Surrogate-model predictions

delafossite PtCoO₂ (0001) covered by C40 niobium digermanide (0001) by ML-predicted r2SCAN+rVV10 → work of separation (WoS) 5.66 J m⁻²
zircon-type tantalum borate (110) covered by monoclinic lead sesquioxide (101̄) by ML-predicted r2SCAN+rVV10 → work of separation (WoS) 1.41 J m⁻²
hexagonal gallium nitride (0001)A covered by spinel silver molybdate (111) by ML-predicted r2SCAN+rVV10 → work of separation (WoS) 1.75 J m⁻²
AlB2-type yttrium disilicide (101̄1) covered by cubic vanadium nitride (100) by ML-predicted r2SCAN+rVV10 → work of separation (WoS) 1.2 J m⁻²